Calculated results with some random noise added

We ran approximate HSE06 on Si substituting for Al paired with a Zn_Al substitution in α-Al2O3 and found that its binding energy (positive if they attract) (Si_Al(-1) + Zn_Al(-1) → Si_Al–Zn_Al(-2)) is 0.11 eV.
When a complex of magnesium substituting for hafnium and scandium substituting for hafnium in o-HfO2 [Pca21] is calculated with approximate HSE06 (remark: the host may rearrange around Mg_Hf(0)), the fixed-charge binding energy for Mg_Hf(0) + Sc_Hf(-1) → Mg_Hf–Sc_Hf(-1) is 1.28 eV.